Estimated by a model fitted to DFT

[surrogate r2SCAN+rVV10] Pm-3m ZrRu(100) on P-3m1 Co2AlSi2(11-20): ideal work of separation (W_sep) = 4.2 J/m2
[surrogate r2SCAN+rVV10] I4/mcm TlInTe2(110)/Fddd Sc2Te3(001) interface: ideal work of separation (W_sep) = 0.7 J/m2
[surrogate r2SCAN+rVV10] Fm-3m Au(111)/Pna21 ZnCl2(110) interface (remark: this method failed a lab check: work of separation): ideal work of separation (W_sep) = 0.5 J/m2
[surrogate r2SCAN+rVV10] Pm-3m Ni3Si(110) on P-3m1 HfS2(0001) (remark: this method failed a lab check: work of separation): ideal work of separation (W_sep) = 1.7 J/m2
[surrogate r2SCAN+rVV10] Pm-3m ErMg(100)/R-3m PdCoO2(01-12) interface: ideal work of separation (W_sep) = 4 J/m2
[surrogate r2SCAN+rVV10] F-43m GaP(111)B/F-43m AlAs(111)B interface: ideal work of separation (W_sep) = 1.7 J/m2
[surrogate r2SCAN+rVV10] Fm-3m TiC(100)/R-3m HgIn(10-14) interface: ideal work of separation (W_sep) = 1.3 J/m2
[surrogate r2SCAN+rVV10] P-3m1 SnS2(0001)/Pn-3m SiC2N4(111) interface: ideal work of separation (W_sep) = 0.3 J/m2
[surrogate r2SCAN+rVV10] Fm-3m Pt(100)/I-42d AgGaS2(101) interface (remark: this method failed a lab check: work of separation): ideal work of separation (W_sep) = 2.1 J/m2
[surrogate r2SCAN+rVV10] P63/mmc NiAs(10-11)/I-42d CuAlTe2(110) interface (remark: this method failed a lab check: work of separation): ideal work of separation (W_sep) = 1.1 J/m2
[surrogate r2SCAN+rVV10] I4/mmm WSi2(101)/I4/mcm Co2B(101) interface: ideal work of separation (W_sep) = 4 J/m2
[surrogate r2SCAN+rVV10] Pm-3m PrCd(100) on I4/mcm Hf2Ge(112): ideal work of separation (W_sep) = 2.7 J/m2